Surrogate-model predictions

When NdSe2 (100) grown on RbNdSe2 (10-11) is calculated with surrogate r2SCAN+rVV10, the interfacial work of separation is 0.4 J m-2.
We ran surrogate r2SCAN+rVV10 on Hf (0001) grown on AgIn5Se8 (001) (remark: this method failed a lab check: work of separation) and found that its interfacial work of separation is 2.7 J m-2.
When Ir3Si (101) grown on tetragonal PbTiO3 (100) is calculated with surrogate r2SCAN+rVV10 (remark: this method failed a lab check: work of separation), the interfacial work of separation is 1.8 J m-2.
When BaBr2 (001) grown on ZnAs2 (100) is calculated with surrogate r2SCAN+rVV10, the interfacial work of separation is 0.3 J m-2.
We ran surrogate r2SCAN+rVV10 on tetragonal MoO2 (100) grown on TiSe (10-10) and found that its interfacial work of separation is 1.4 J m-2.
When Fm-3m Ir(111) on Pnnm Zr2Se(100) is calculated with surrogate r2SCAN+rVV10, the interfacial work of separation is 3.3 J m-2.
We ran surrogate r2SCAN+rVV10 on P63/mmc MnTe(0001) on P63/mmc MoTe2(0001) and found that its interfacial work of separation is 0.2 J m-2.
We ran surrogate r2SCAN+rVV10 on RuAl (110)/Al-terminated Nb2AlC (0001) (remark: this method has passed no lab check, and failed one on pairs that react) and found that its interfacial work of separation is 4.3 J m-2.
When Os (0001)/VB (101) is calculated with surrogate r2SCAN+rVV10 (remark: this method has passed no lab check, and failed one on pairs that react), the interfacial work of separation is 4.7 J m-2.
When KSmS2 (10-14) grown on cubic ZnS (100) is calculated with surrogate r2SCAN+rVV10, the interfacial work of separation is 0.7 J m-2.
We ran surrogate r2SCAN+rVV10 on HfSi (210) grown on VN (100) and found that its interfacial work of separation is 2 J m-2.
When Na (111) grown on Ni2Si (001) is calculated with surrogate r2SCAN+rVV10, the interfacial work of separation is 1.7 J m-2.
When KAs (001) grown on MnF2 (110) is calculated with surrogate r2SCAN+rVV10, the interfacial work of separation is 0.7 J m-2.
When Cmcm TiSi2(010) on I41/amd MoB(001) is calculated with surrogate r2SCAN+rVV10, the interfacial work of separation is 4.2 J m-2.
We ran surrogate r2SCAN+rVV10 on A15 W (100) grown on Co2B (211) and found that its interfacial work of separation is 5.2 J m-2.
When Immm Nb3B4(001) on P21/c TaON(11-1) is calculated with surrogate r2SCAN+rVV10 (remark: this method failed a lab check: work of separation), the interfacial work of separation is 3.2 J m-2.
When CaAg (001) grown on Fe3Si (110) is calculated with surrogate r2SCAN+rVV10, the interfacial work of separation is 2.1 J m-2.
When BaSe (100) grown on AgAlTe2 (101) is calculated with surrogate r2SCAN+rVV10, the interfacial work of separation is 0.5 J m-2.